# Values estimated by a neural network

With ML-r²SCAN+rVV10, we obtain for TaPNCl7(100) surface [P21/c] an ionization potential of 7.83 eV.

Calculations on the (0001) surface of SrZrTeO6 [P312] with ML-DFT (r2SCAN) yield an ionization potential of 5.28 eV.

Calculations on the (0001) surface of Cs3AuSe2 [R-3c] with ML-r²SCAN+rVV10 yield an ionization potential of 2.89 eV.

Calculations on Eu3Li3Sr3Sb2O(10-10) surface [P63/m] with ML-DFT (r2SCAN) yield an ionization potential of 2.11 eV.

With ML-r²SCAN+D4, we obtain for YPS3(001) surface [P21/m] an ionization potential of 6.30 eV.

Calculations on the (001) surface of indium sulfide InS [Immm] with ML-DFT (r2SCAN) yield an ionization potential of 5.93 eV.

With ML-DFT (r2SCAN), we obtain for GePdF4(001) surface [P21/c] an ionization potential of 6.80 eV.

With ML-DFT (r2SCAN), we obtain for the (010) surface of yttrium tungsten oxide YWO4 [Pc] an ionization potential of 4.26 eV.

Calculations on Rb5OBrCl2(112) surface [Immm] with ML-r²SCAN+rVV10 yield an ionization potential of 2.53 eV.

Calculations on the (101) surface of indium aluminum antimonide In2AlSb3 [I-4m2] with ML-DFT (r2SCAN) yield an ionization potential of 4.82 eV.

Calculations on the (001) surface of Ac2GeS5 [Pnma] with ML-DFT (r2SCAN) yield an ionization potential of 5.59 eV.

Calculations on the (102) surface of cesium potassium lithium oxide Cs3K5Li2O7 [P42/nmc] with ML-r²SCAN+rVV10 yield an ionization potential of 1.91 eV.

Calculations on the (001) surface of zinc gallium oxide ZnGa2O4 [Pnma] with ML-DFT (r2SCAN) yield an ionization potential of 6.82 eV.

Calculations on the (100) surface of magnesium bismuth selenide MgBi2Se4 [I-4] with ML-DFT (r2SCAN) yield an ionization potential of 5.61 eV.

Calculations on the (20-1) surface of lithium zinc aluminum sulfide LiZnAlS3 [Cc] with ML-DFT (r2SCAN) yield an ionization potential of 6.39 eV.

Calculations on the (01-1) surface of hafnium molybdenum oxide Hf2MoO6 [P-1] with ML-DFT (r2SCAN) yield an ionization potential of 5.34 eV.

Calculations on the (100) surface of cesium lithium beryllium hydride CsLiBeH4 [P21/m] with ML-DFT (r2SCAN) yield an ionization potential of 4.86 eV.

With ML-DFT (r2SCAN), we obtain for the (110) surface of cadmium gold tantalum oxide Cd2AuTaO6 [P21/m] an ionization potential of 6.48 eV.

With ML-r²SCAN+rVV10, we obtain for the (112) surface of BaCaNp2Ta2S12 [I-4m2] an ionization potential of 5.77 eV.

Calculations on the (010) surface of lithium barium yttrium oxide LiBaYO3 [Cmcm] with ML-DFT (r2SCAN) yield an ionization potential of 3.52 eV.

Calculations on the (010) surface of strontium copper gallium phosphide SrCuGaP2 [Cc] with ML-r²SCAN+rVV10 yield an ionization potential of 3.77 eV.

Calculations on the (310) surface of barium dysprosium tantalum oxide Ba2DyTaO6 [I4/m] with ML-DFT (r2SCAN) (remark: 4f levels left out) yield an ionization potential of 5.31 eV.

Calculations on CeOBr2(0001) surface [P63/mmc] with ML-r²SCAN+rVV10 yield an ionization potential of 7.40 eV.

With ML-r²SCAN+rVV10, we obtain for the (0001) surface of KIn(SH)3 [R-3] an ionization potential of 5.03 eV.

Calculations on VRaO3Br(001) surface [Pnma] with ML-DFT (r2SCAN) yield an ionization potential of 6.92 eV.

Calculations on the (10-11) surface of HgZnSe2 [R3m] with ML-r²SCAN+rVV10 yield an ionization potential of 5.68 eV.

Calculations on the (100) surface of dysprosium sulfide Dy2S3 [C2/m] with ML-r²SCAN+rVV10 (remark: 4f levels left out) yield an ionization potential of 6.17 eV.

With ML-r²SCAN+rVV10, we obtain for the (10-2) surface of Bi2SeI6 [P21/c] an ionization potential of 6.31 eV.

With ML-DFT (r2SCAN), we obtain for the (21-31) surface of thallium mercury bromide Tl3HgBr6 [R-3] an ionization potential of 6.25 eV.

With ML-DFT (r2SCAN), we obtain for AlMg2PS2(11-20) surface [P63mc] an ionization potential of 5.83 eV.

Calculations on Sr2TeO(101) surface [P21/m] with ML-DFT (r2SCAN) yield an ionization potential of 4.13 eV.

Calculations on the (211) surface of dysprosium oxide Dy2O3 [P42/nmc] with ML-DFT (r2SCAN) (remark: 4f levels left out) yield an ionization potential of 5.46 eV.